crystal; symmetry; system; functional; remark; result
interface of In0.6875Al0.1875Ga0.125As with Zn0.5Cd0.5S0.125Se0.625Te0.25, pseudomorphic on GaP0.5Sb0.5(001); -; -; ML-HSE06 + SOC; this method failed a lab check; hole barrier from the first layer into the second 0.5 eV
Al2GeMgP4; P-1, no. 2; -; ML-r2SCAN; -; mean linear thermal expansion at 300 K 4 ppm/K
LaRb2ScSe4; P2/m, no. 10; -; ML-r2SCAN+rVV10; without LO-TO splitting; highest zone-center phonon 225 cm-1
LiLuF4; I41/a; (112) surface; ML-r2SCAN; -; surface energy 0.7 J/m2
amorphous Te78Al22 oxide; -; -; ML-r2SCAN; a learned potential made the glass; static dielectric constant 17
interface of BaSnO3 with PbZr0.5Hf0.5O3, pseudomorphic on BiSc0.25Lu0.75O3(001); -; -; an ML model of a dielectric-dependent hybrid + SOC; this method failed a lab check; electron barrier from the first layer into the second 1.5 eV
Hf; P6_3/mmc, no. 194; dilute Mn dopant; ML-r2SCAN; -; heat of solution from its element 0.4 eV
a-FeZrSi (atomic ratio Fe:Zr:Si = 60:21:19); -; -; ML-r2SCAN; "a learned potential made the glass; the modulus is about 15% above a fully relaxed glass's"; Young's modulus 134 GPa
Cs3CaAg5Sn12; P6/mmm; -; ML-r2SCAN; -; resistivity at 300 K 59 μΩ cm
Al5As5Ge3; Pmna, no. 53; -; ML-r2SCAN+rVV10; -; mean lattice thermal conductivity with one isotope of each element at 300 K by the Boltzmann equation in r2SCAN 27 W/(m K)
(10-2) O5PbRa2Sn surface; P2_1, no. 4; -; ML-r2SCAN; -; ionization potential 4.0 eV
Ca3Mg2In7; R-3m; -; ML-r2SCAN; -; plasma frequency 5.0 eV
interface of In0.6875Ga0.3125As0.8125Sb0.1875 with In0.4375Ga0.5625As0.375Sb0.625, pseudomorphic on GaSb(110); -; -; ML-HSE06 + SOC; this method failed a lab check; hole barrier from the first layer into the second -0.2 eV
non-crystalline SiSbTeS (atomic ratio Si:Sb:Te:S = 15:42:35:8); -; -; ML-r2SCAN+D3; a learned potential made the glass; formation energy 0.0 eV/atom
LaTe3; P2_1/m, no. 11; -; ML-r2SCAN; -; predicted band gap 0.0 eV
Na2ThTe3; C2/m; -; ML-HSE06; -; predicted band gap 2.3 eV
CaFe3I14Sr2; P2_1/c, no. 14; -; ML-r2SCAN+U+rVV10; -; electron effective mass 23 m_e
non-crystalline Si26.4Al4.9Y3.5O65.3; -; -; an ML model of a learned potential; -; density 2.5 g/cm³
Li4Al3Si3O12Br; P-43n; at 300 K; ML-r2SCAN; -; isotopically pure lattice thermal conductivity 7 W/(m K)
MnRu2V; P4/mmm, no. 123; -; ML-r2SCAN; -; plasma frequency 4.2 eV
interface of GaAsSb (Sb content 81.25%) with InAsP (P content 18.75%), pseudomorphic on InP(001); -; -; ML-HSE06 + SOC; this method failed a lab check; electron barrier from the first layer into the second -0.8 eV
(12-32) BBe4PS4 surface; R3m, no. 160; -; ML-r2SCAN; -; ionization potential 5.8 eV
non-crystalline B17.7Zr14.2Hf7.5O41.8N18.8; -; -; ML-r2SCAN+rVV10; a learned potential made the glass; Young's modulus 118 GPa
O6TlTm3; Ia-3, no. 206; carriers: electrons; ML-HSE06 with spin-orbit coupling where it matters, over all directions; -; electron effective mass 0.4 m_e